# Approximate values from a learned model for real and hypothetical materials (not simulated directly)

Q: What does ML-HSE06 hybrid DFT give for the (0 1 1) surface of Sr3AlS4 (#62) (from the bulk band edges)?
A: The ionization energy is 3.14 eV.

Q: What does ML-r2SCAN+rVV10 give for the (0 1 1) surface of BrOF3 (#19) (from the bulk band edges)?
A: The ionization energy is 8.76 eV.

Q: What does ML-r2SCAN+rVV10 give for the (1 0 2) surface of KCd4As3 (#123) (from the bulk band edges)?
A: The ionization energy is 4.08 eV.

Task: estimate the ML-HSE06 hybrid DFT result for the (0 2 1) surface of Na3Np2PaN6 (#26) (from the bulk band edges).
Answer: ionization energy 3.59 eV

Q: What does ML-HSE06 hybrid DFT give for the (0 1 0) surface of SrCu2Te2 (#62) (from the bulk band edges)?
A: The ionization energy is 4.23 eV.

Task: estimate the ML-HSE06 hybrid DFT result for the (0 1 0) surface of Mn2VO3(SO4) (#8) (from the bulk band edges).
Answer: ionization energy 6.57 eV

Q: What does ML-HSE06 hybrid DFT give for the (1 0 1) surface of boron arsenide (#136) (from the bulk band edges)?
A: The ionization energy is 5.01 eV.

Task: estimate the ML-r2SCAN meta-GGA result for the (11-1) surface of C10H4F2I2N2 (C2/c) (from the bulk band edges).
Answer: ionization energy 6.03 eV

Q: What does ML-HSE06 hybrid DFT give for the (1 1 0) surface of GeSb2Se4 (#55) (from the bulk band edges)?
A: The ionization energy is 4.99 eV.

Task: estimate the ML-r2SCAN+U result for the (1 1 0) surface of ZnGe2F6 (#136) (from the bulk band edges).
Answer: ionization energy 7.09 eV

Task: estimate the ML-r2SCAN meta-GGA result for the (11-23) surface of KLaTiO4 (#161) (from the bulk band edges).
Answer: ionization energy 5.24 eV

Task: estimate the ML-HSE06 hybrid DFT result for the (0001) surface of MgAs2N4 (R-3) (from the bulk band edges).
Answer: ionization energy 6.44 eV